Surrogate-model predictions

We ran ML-predicted r²SCAN+rVV10 on I41md NbAs(101) on Fm-3m RbCl(100) (remark: this method failed a lab check: work of separation) and found that its separation work is 0.37 J/m^2. When the C-ended tungsten carbide-type WC(0001)–Sr(001) interface is calculated with ML-predicted r²SCAN+rVV10 (remark: this method has passed no lab check, and failed one on pairs that react), the ideal work of separation (W_sep) is 3.06 J/m^2. We ran ML-predicted r²SCAN+rVV10 on a BaHCl(001)/SrAgP(10-12) junction and found that its separation work is 0.58 J/m^2. We ran ML-predicted r²SCAN+rVV10 on an InBi(001)/NbIr(110) junction and found that its separation work is 2.44 J/m^2. When a SrCl2(111)/As2Se3(010) junction is calculated with ML-predicted r²SCAN+rVV10, the separation work is 0.23 J/m^2. We ran ML-predicted r²SCAN+rVV10 on I-4 ZnAl2Se4(100) on Pm-3m CsPbCl3(100) and found that its separation work is 0.26 J/m^2. We ran ML-predicted r²SCAN+rVV10 on a Cu(110)/MgBe2N2(0001) junction (remark: this method failed a lab check: work of separation) and found that its separation work is 1.47 J/m^2. We ran ML-predicted r²SCAN+rVV10 on a ZrRh3(100)/MnIr(112) junction and found that its separation work is 4.54 J/m^2. When a BaZnO2(01-12)/GaSb(100) junction is calculated with ML-predicted r²SCAN+rVV10, the separation work is 1.21 J/m^2. When Im-3m Cr(100) on Pm-3n Cr3Si(110) is calculated with ML-predicted r²SCAN+rVV10, the separation work is 4.75 J/m^2. When the andalusite-type Al2SiO5(101)–Na(110) interface is calculated with ML-predicted r²SCAN+rVV10 (remark: this method failed a lab check: a work of adhesion's change between two substrates), the ideal work of separation (W_sep) is 0.86 J/m^2. When a Na(110)/Lu(0001) junction is calculated with ML-predicted r²SCAN+rVV10, the separation work is 1.1 J/m^2. We ran ML-predicted r²SCAN+rVV10 on a ZrTe3(10-1)/Mo2N(101) junction and found that its separation work is 2.56 J/m^2. When Pmn21 Cu2CdSiSe4(010) on I4/mmm Bi2O2Se(101) is calculated with ML-predicted r²SCAN+rVV10, the separation work is 0.39 J/m^2. We ran ML-predicted r²SCAN+rVV10 on the ruthenium diboride-type OsB2(110)–Ni(111) interface (remark: this method has passed no lab check, and failed one on pairs that react) and found that its ideal work of separation (W_sep) is 4.12 J/m^2. We ran ML-predicted r²SCAN+rVV10 on a UO3(110)/MgAl2C2(0001) junction and found that its separation work is 1.32 J/m^2. When a NbIr3(100)/Ca2GeO4(100) junction is calculated with ML-predicted r²SCAN+rVV10 (remark: this method failed a lab check: work of separation), the separation work is 1.24 J/m^2. We ran ML-predicted r²SCAN+rVV10 on a TmMg(110)/InTaO4(010) junction (remark: this method failed a lab check: work of separation) and found that its separation work is 2.74 J/m^2. We ran ML-predicted r²SCAN+rVV10 on a BaZrO3(100)/KLaS2(10-14) junction and found that its separation work is 1.65 J/m^2. When P-3m1 CaZn2As2(10-11) on Pnma SrHfO3(010) is calculated with ML-predicted r²SCAN+rVV10, the separation work is 1.11 J/m^2. When P63/mmc AuSn(0001) on Fd-3m Si(111) is calculated with ML-predicted r²SCAN+rVV10 (remark: this method failed a lab check: work of separation), the separation work is 2.4 J/m^2. We ran ML-predicted r²SCAN+rVV10 on a MgAg(100)/YSe(100) junction and found that its separation work is 1.02 J/m^2. When a Ta(111)/Ni3Sn4(100) junction is calculated with ML-predicted r²SCAN+rVV10, the separation work is 4.5 J/m^2. We ran ML-predicted r²SCAN+rVV10 on the FeB-type TiSi(001)–AgMg(110) interface (remark: this method has passed no lab check, and failed one on pairs that react) and found that its ideal work of separation (W_sep) is 1.9 J/m^2.